Surrogate-model predictions

| Formula | Space group | System | Functional | Result |
|---|---|---|---|---|
| 3C-SiC | - | Sn(Si) diffusing via V(Si), q = -2 | ML-estimated r2SCAN | diffusion barrier 3.86 eV |
| zinc-blende InP | - | He on interstitial sites in the 0 charge state | ML-predicted r2SCAN | migration barrier 0.84 eV |
| CdTe | - | Hf atom at an interstitial site [+4], zinc-blende | ML-estimated r2SCAN | hopping barrier for long-range diffusion 1.48 eV |
| Cu2O | Pn-3m | interstitial S carrying total charge 0, cuprite | estimated r2SCAN | diffusion barrier 0.5 eV |
| HfO2 | P21/c | 0 state of Re(i), monoclinic | ML-estimated r2SCAN | migration energy 2.86 eV |
| tetragonal SrTiO3 | - | As_i, q = +3 | ML-HSE06 | migration barrier 1.13 eV |
| YOF | R-3m | vacancy-mediated Li diffusion, rhombohedral, on Y's site, paired with a vacancy of Y, charge -5 | ML-predicted r2SCAN | long-range migration barrier 2.38 eV |
| TiSi2 | Fddd | Ru substituting Si and migrating via a Si vacancy, C54 | ML-estimated r2SCAN | activation energy for migration 1.68 eV |
| NiSi2 | - | Na on the Ni site paired with a Ni vacancy, fluorite-type | ML-estimated r2SCAN | kinetic barrier to long-range diffusion 3.63 eV |
| Y3Al5O12 | Ia-3d | Ru in interstitial configuration in the 0 charge state, garnet | surrogate r2SCAN | migration barrier 0.97 eV |
| rock-salt ZrN | - | vacancy-mediated Be_Zr (V_Zr partner) | surrogate r2SCAN | migration barrier 3.13 eV |
| wurtzite ZnO | - | +1 state of Zn-site As with an adjacent Zn vacancy | surrogate r2SCAN | long-range migration barrier 2.19 eV |
| ZnTe | - | Be(i) [+2], zinc-blende | ML-predicted r2SCAN | hopping barrier for long-range diffusion 0.44 eV |
| diamond | - | Te_C + V_C complex with charge -2 | ML-estimated r2SCAN | migration barrier 9.8 eV |
| Si2N2O | - | Cu atom at an interstitial site carrying total charge +2, orthorhombic | ML-estimated r2SCAN | hopping barrier for long-range diffusion 0.43 eV |
| ZrO2 | P21/c | Zn migration by the interstitial mechanism, monoclinic, charge +2 | ML-predicted HSE06 | energy barrier for diffusion (excluding formation) 2.19 eV |